# Learned estimates of DFT results for materials that may not exist (not first-principles results)

- Nb3Cu8BiPt4O32 [Cmmm, No. 65]: ML-r2SCAN+U mean interband ε2 from 800 to 2500 nm 7.8
- Ba2InCuS2F2 [P-4m2, No. 115]: ML-r2SCAN shifted to the HSE06 gap refractive index at 589 nm 2.51